## phosphoric anhydride (P2O5) (P212121), missing O atom
ML-HSE06 results
remark: further charges may be stable
(+/0) thermodynamic transition level above the valence band edge: 2.59 eV

## CuH14C14N11ClO2 (P-1), missing Cl atom
ML-HSE06 results
remark: further charges may be stable
(+/0) thermodynamic transition level above the valence band edge: 2.16 eV